Machine-learning estimates, not calculations

Q: What does ML-estimated r²SCAN+rVV10 give for HoTl(111) deposited on PtSe2(0001)?
A: The separation work is 1.99 J/m².

Q: What does ML-estimated r²SCAN+rVV10 give for I4/mmm Pr2O2Te(103) on F-43m LuNiSb(110)?
A: The separation work is 1.17 J/m².